All values below are estimates from a machine-learned model of what the named method would give, not calculations or measurements. Some random noise has been added.

[ML-predicted r2SCAN] The segregation energy (minimum dopant energy over interface sites minus its energy within the semiconductor) for an interface between Mo3Si and Ge(001) containing Sn substituting for Ge (remark: an idealized interface) is -0.1 eV.
Estimated segregation energy (energy change on moving the dopant from inside the semiconductor to its most stable interface site) for a single Te atom replacing Si at the Si(111) face beneath a layer of ScSi (remark: an idealized interface) (ML-predicted r2SCAN): -2.61 eV.
For one Ru atom in an interstitial position at the interface of Si(110) with an overlayer of Y (remark: an idealized interface), we find the ML-predicted r2SCAN interface segregation energy to be -3.58 eV.
In ML-predicted r2SCAN, the bulk-to-interface segregation energy associated with one Ru atom in an interstitial position at the junction of V (bcc) and Si(110) (remark: an idealized interface) is -2.9 eV.
Entry for the amorphous CaO/Si(001) heterointerface hosting one Cr atom in an interstitial position (remark: an idealized interface; a learned potential made the glass): ML-predicted r2SCAN best-site segregation energy (interface minus semiconductor interior) = 0.10 eV.
When the amorphous ScTaO4/Si(001) heterointerface hosting the H_i defect (remark: an idealized interface; a learned potential made the glass) is treated with ML-predicted r2SCAN, the dopant segregation energy is -0.5 eV.
[ML-predicted r2SCAN] The best-site segregation energy (interface minus semiconductor interior) for C on a host lattice site at the Si(001) face beneath a layer of TaB2 (remark: an idealized interface) is -0.65 eV.
With ML-predicted r2SCAN, the segregation energy for the Ta_i defect at the interface between MoNi4 (relaxed from COD 1523776) and Si(111) (remark: an idealized interface) is -2.61 eV.
